# Values estimated by a neural network for materials that may not exist

## CaInICl [Cmcm]
ML-r2SCAN shifted to the HSE06 gap with spin–orbit coupling results
refractive index at 589 nm (along c): 2.66

## CaCu4NiO6 (calcium copper nickel oxide) [P-1]
ML-r2SCAN+U shifted to the HSE06 gap results
refractive index at 589 nm (along c): 2.19

## Al5As2SbSe3 [Pmm2]
ML-r2SCAN shifted to the HSE06 gap results
refractive index at 589 nm (along c): 2.91

## YZnScO4 (yttrium zinc scandium oxide) [Imma]
ML-r2SCAN shifted to the HSE06 gap results
refractive index at 589 nm (along c): 1.97

## C3H16F7N [P63]
ML-r2SCAN+rVV10 shifted to the HSE06 gap results
refractive index at 589 nm (along c): 1.38

## Tl3Y2SbSe6 [C2/m]
ML-r2SCAN+rVV10 shifted to the HSE06 gap results
refractive index at 589 nm (along c): 4.08

## NiSbO4 [Imma]
ML-r2SCAN+U shifted to the HSE06 gap results
refractive index at 589 nm (along c): 2.26

## Ba3Sr6U2Tl6Se17 [P-3m1]
ML-r2SCAN+rVV10 shifted to the HSE06 gap results
refractive index at 589 nm (along c): 2.71

## Cd4In2O7 (cadmium indium oxide) [P63/mmc]
ML-r2SCAN shifted to the HSE06 gap results
refractive index at 589 nm (along c): 2.22

## Cs6Na3Mn9VF40 [P1]
ML-r2SCAN+U shifted to the HSE06 gap results
refractive index at 589 nm (along c): 1.56

## NaTaO2 (sodium tantalum oxide) [R3m]
ML-r2SCAN shifted to the HSE06 gap results
refractive index at 589 nm (along c): 2.28

## Sr2GaSbS5 [Cmc21]
ML-r2SCAN shifted to the HSE06 gap results
refractive index at 589 nm (along c): 2.81

## BaLuSi2Ge5N11 [P63mc]
ML-r2SCAN shifted to the HSE06 gap results
refractive index at 589 nm (along c): 2.21

## FrKHfO3 (francium potassium hafnium oxide) [Cmcm]
ML-r2SCAN shifted to the HSE06 gap results
refractive index at 589 nm (along c): 1.84

## ZnI2O6 [P42/mnm]
ML-r2SCAN shifted to the HSE06 gap results
refractive index at 589 nm (along c): 2.17

## BaLaSbO5 [P21]
ML-r2SCAN shifted to the HSE06 gap results
refractive index at 589 nm (along c): 1.96

## LiAc2HS3 [Immm]
ML-r2SCAN shifted to the HSE06 gap results
refractive index at 589 nm (along c): 2.52

## TlGdBr4 (thallium gadolinium bromide) [C2/m]
ML-r2SCAN+rVV10 shifted to the HSE06 gap results
refractive index at 589 nm (along c): 1.98

## Ca14Ho7V8MoO45 [I212121]
ML-r2SCAN+U shifted to the HSE06 gap results
refractive index at 589 nm (along c): 2.17

## Mg3SnSe4 (magnesium tin selenide) [Pmm2]
ML-r2SCAN+rVV10 shifted to the HSE06 gap results
refractive index at 589 nm (along c): 2.81

## K2FrIH2 [I4/mmm]
ML-r2SCAN shifted to the HSE06 gap with spin–orbit coupling results
refractive index at 589 nm (along c): 1.77

## Cd3Ta2O8 (cadmium tantalum oxide) [C2/c]
ML-r2SCAN shifted to the HSE06 gap results
refractive index at 589 nm (along c): 2.04

## Rb2NaCoH6 [P-3m1]
ML-r2SCAN shifted to the HSE06 gap results
refractive index at 589 nm (along c): 1.70

## Sr5GeBi2BAs [Cc]
ML-r2SCAN+rVV10 shifted to the HSE06 gap results
refractive index at 589 nm (along c): 4.05

## Cs3Bi2Cl9 [P-3m1]
ML-r2SCAN+rVV10 shifted to the HSE06 gap results
refractive index at 589 nm (along c): 1.98

## Er4V8Sb3AsO36 [P21]
ML-r2SCAN shifted to the HSE06 gap results
refractive index at 589 nm (along c): 2.02

## Rb2Rh3S4 (rubidium rhodium sulfide) [Fmmm]
ML-r2SCAN+rVV10 shifted to the HSE06 gap results
refractive index at 589 nm (along c): 2.84

## Ca3Rh2O6 (calcium rhodium oxide) [R-3c]
ML-r2SCAN shifted to the HSE06 gap results
refractive index at 589 nm (along c): 2.57

## Cs3Cd2GeBr9 [P-3m1]
ML-r2SCAN+rVV10 shifted to the HSE06 gap results
refractive index at 589 nm (along c): 2.21

## RbMgZrMn2F11 [C2]
ML-r2SCAN+U+rVV10 shifted to the HSE06 gap results
refractive index at 589 nm (along c): 1.46

## LaGeSbTe4 [P-1]
ML-r2SCAN+rVV10 shifted to the HSE06 gap results
refractive index at 589 nm (along c): 4.69

## CsSrPuCl6 (cesium strontium plutonium chloride) [P-31c]
ML-r2SCAN+rVV10 shifted to the HSE06 gap results
refractive index at 589 nm (along c): 1.56